Output of a DFT surrogate for materials that may not exist (not simulated directly):

| Formula | Symmetry | System | Method | Remark | Result |
|---|---|---|---|---|---|
| Al4Cu3PS6 | R3 | V_P defect, Δμ at the growth limit of lowest defect ΔH_f | ML-r²SCAN with HSE06 band edges | further charges may be stable | formation energy with Fermi level in mid gap 2.91 eV |
| Ba2Au4GaSi3 | P-4m2 | - | ML-r2SCAN | - | bulk modulus 82 GPa |
| LiBiO4H2 | C2/c | - | ML-r²SCAN+rVV10 | - | hole mass 4.4 m_e |
| amorphous Ga95B5 oxynitride with 17% N | - | - | ML-r²SCAN+rVV10 | a learned potential made the glass | formation energy -1.76 eV/atom |
| In2Ra3O5F2 | I4/mmm | - | ML-r2SCAN | - | formation energy -2.71 eV per atom |
| Al4Ni15Si | P4/mmm | - | ML-r2SCAN | - | formation energy -0.42 eV per atom |
| CaCd(AsO4)(OCs) | P212121 | - | ML-HSE06 | - | predicted band gap 4.14 eV |
| Cs8Ga27As19 | R3 | at 300 K | ML-r²SCAN+rVV10 | - | isotopically pure lattice thermal conductivity 1.83 W/(m K) |
| (1 -1 0) MgBi2F12 surface | P-1 | from the bulk band edges | ML-r2SCAN | - | ionization energy 11.21 eV |
| Bi2AgPO6 | R3 | - | ML-r2SCAN | - | hole mass 3.5 m_e |
| (HfO2)0.65(ZrO2)0.25(SrO)0.1 glass | - | - | ML-r²SCAN with HSE06's shift | a learned potential made the glass; this method failed a lab check | predicted Tauc gap 5.35 eV |
| SrHfxSn1−xO3 (x = 0.5)–YGaxLu1−xO3 (x = 0.25) heterointerface, strained to La0.5Bi0.5Ga0.25Sc0.75O3 (001) | - | - | an ML model of a dielectric-dependent hybrid+SOC | this method failed a lab check | electron barrier from the first layer into the second 0.11 eV |
| AgNbO3–LaxBi1−xInO3 (x = 0.5) heterointerface, strained to NaNbO3 (001) | - | - | an ML model of a dielectric-dependent hybrid+SOC | this method failed a lab check | hole barrier from the first layer into the second 0.13 eV |
| C49 ZrSi2 (010) contact to cubic KMgF3 (100), fit 2 | - | - | ML-r²SCAN+rVV10 with HSE06 band edges | this method failed a lab check | electron barrier 2.64 eV |
| PtSrAs2O5 | Cm | - | ML-r²SCAN+U, averaged at 300 K | - | mean hole mass 1.73 mₑ |
| amorphous Al30Hf26Co25Nb19 oxide | - | - | ML-r2SCAN | a learned potential made the glass | static dielectric constant 15.5 |